Within ML-r2SCAN+rVV10, a KBr(110)/LuNbO$_4$(22$\bar{1}$) stack (remark: this method failed a lab check) is found to have a W$_{sep}$ of 0.6 J/m^2.

Within ML-r2SCAN+rVV10, a Sr$_3$P$_2$O$_8$(0001)/XeF$_3$(10$\bar{1}$) stack (remark: this method failed a lab check) is found to have a W$_{sep}$ of 0.4 J/m^2.

Within ML-r2SCAN+rVV10, Cmcm CaAg(010) on P63/mmc Be(0001) (remark: this method failed a lab check) is found to have a W$_{sep}$ of 1.9 J/m^2.

Within ML-r2SCAN+rVV10, a GaP(111)B/BaMgF$_4$(010) stack (remark: this method failed a lab check) is found to have a W$_{sep}$ of 0.5 J/m^2.

a ScNbO$_4$(110)/SrY$_2$O$_4$(001) stack was studied in ML-r2SCAN+rVV10 (remark: this method failed a lab check), where its W$_{sep}$ equals 1.6 J/m^2.

a KI(100)/Cu$_2$MgSiS$_4$(010) stack was studied in ML-r2SCAN+rVV10 (remark: this method failed a lab check), where its W$_{sep}$ equals 0.3 J/m^2.

a TiSi$_2$(010) (Cmcm)/MgPSe$_3$(0001) stack, fit 2 was studied in ML-r2SCAN+rVV10 (remark: this method failed a lab check), where its W$_{sep}$ equals 1.4 J/m^2.

Within ML-r2SCAN+rVV10, a TaP(103)/AgCuS(001) stack (remark: this method failed a lab check) is found to have a W$_{sep}$ of 1.5 J/m^2.

Within ML-r2SCAN+rVV10, Fm-3m BaO(100) on I-42d AgGaS2(101) (remark: this method failed a lab check) is found to have a W$_{sep}$ of 0.7 J/m^2.

Within ML-r2SCAN+rVV10, a ZrSi$_2$(010)/TiN(100) stack (remark: this method failed a lab check) is found to have a W$_{sep}$ of 2.0 J/m^2.

a PdSb$_2$(100)/TaO(100) (Pm$\bar{3}$m) stack was studied in ML-r2SCAN+rVV10 (remark: this method failed a lab check), where its W$_{sep}$ equals 2.5 J/m^2.

Within ML-r2SCAN+rVV10, F-43m TiCoSb(110) on Pm-3m TmTl(100), fit 3 (remark: this method failed a lab check) is found to have a W$_{sep}$ of 3.0 J/m^2.

a Bi$_2$O$_2$S(021)/CaCrO$_4$(110) stack was studied in ML-r2SCAN+rVV10 (remark: this method failed a lab check), where its W$_{sep}$ equals 0.4 J/m^2.

a NiAl(110)/KAgO(101) stack was studied in ML-r2SCAN+rVV10 (remark: this method failed a lab check), where its W$_{sep}$ equals 1.0 J/m^2.

a GaS(0001)/Bi$_2$GeTe$_4$(0001) stack was studied in ML-r2SCAN+rVV10 (remark: this method failed a lab check), where its W$_{sep}$ equals 0.2 J/m^2.

Within ML-r2SCAN+rVV10, a Mo$_3$Te$_4$(01$\bar{1}$2)/Tm(0001) stack (remark: this method failed a lab check) is found to have a W$_{sep}$ of 2.3 J/m^2.

a CrO$_2$(101)/YAlO$_3$(110) stack, fit 2 was studied in ML-r2SCAN+rVV10 (remark: this method failed a lab check), where its W$_{sep}$ equals 2.2 J/m^2.

a Sc$_3$InN(100)/KInTe$_2$(110) stack was studied in ML-r2SCAN+rVV10 (remark: this method failed a lab check), where its W$_{sep}$ equals 0.9 J/m^2.

Fm-3m TiN(100) on Pnnm OsAs2(010) was studied in ML-r2SCAN+rVV10 (remark: this method failed a lab check), where its W$_{sep}$ equals 1.2 J/m^2.

a HfN(100)/CuAl$_2$(110) stack was studied in ML-r2SCAN+rVV10 (remark: this method failed a lab check), where its W$_{sep}$ equals 2.1 J/m^2.

Immm CsO(010) on Fd-3m Si(110), fit 3 was studied in ML-r2SCAN+rVV10 (remark: this method failed a lab check), where its W$_{sep}$ equals 1.0 J/m^2.

Within ML-r2SCAN+rVV10, a Ni$_3$C(10$\bar{1}$4)/PbSb$_2$O$_6$(11$\bar{2}$0) stack (remark: this method failed a lab check) is found to have a W$_{sep}$ of 2.3 J/m^2.

Within ML-r2SCAN+rVV10, a BaNbO$_3$(111)/LuS(100) stack (remark: this method failed a lab check) is found to have a W$_{sep}$ of 2.1 J/m^2.

Within ML-r2SCAN+rVV10, a PtSi(100)/InP(110) stack (remark: this method failed a lab check) is found to have a W$_{sep}$ of 1.7 J/m^2.

Within ML-r2SCAN+rVV10, a ZnAl$_2$Se$_4$(100)/SrSnO$_3$(001) stack (remark: this method failed a lab check) is found to have a W$_{sep}$ of 0.8 J/m^2.

a Mo(100)/InGaSb$_2$(100) [zincblende (110)] stack was studied in ML-r2SCAN+rVV10 (remark: this method failed a lab check), where its W$_{sep}$ equals 2.9 J/m^2.

a rhombohedral Al$_2$O$_3$(0001)/Al$_2$TiO$_5$(010) stack was studied in ML-r2SCAN+rVV10 (remark: this method failed a lab check), where its W$_{sep}$ equals 1.1 J/m^2.

a Ti$_9$Se$_2$(010)/RbTbS$_2$(10$\bar{1}$4) stack, fit 2 was studied in ML-r2SCAN+rVV10 (remark: this method failed a lab check), where its W$_{sep}$ equals 0.9 J/m^2.

Within ML-r2SCAN+rVV10, Fm-3m Au(111) on Fm-3m SrF2(111) (remark: this method failed a lab check) is found to have a W$_{sep}$ of 0.5 J/m^2.

R-3 BaSnF6(11-20) on F-43m ZnS(110) was studied in ML-r2SCAN+rVV10 (remark: this method failed a lab check), where its W$_{sep}$ equals 0.3 J/m^2.

Within ML-r2SCAN+rVV10, a SrPd$_5$(0001)/TiSi(001) stack (remark: this method failed a lab check) is found to have a W$_{sep}$ of 4.1 J/m^2.

Within ML-r2SCAN+rVV10, a Ca$_2$Ta$_2$O$_7$(100)/Re(10$\bar{1}$1) stack, fit 3 (remark: this method failed a lab check) is found to have a W$_{sep}$ of 2.0 J/m^2.